MgPdPt2O6 (space group Cmmm), at 300 K
functional: ML-DFT (r2SCAN)
isotopically pure lattice thermal conductivity: 31.3 W/mK

Cu3Cr4S8 (space group Cm, monoclinic)
functional: ML-DFT (r2SCAN)
unscreened plasma frequency ω_p from the r²SCAN functional: 1.22 eV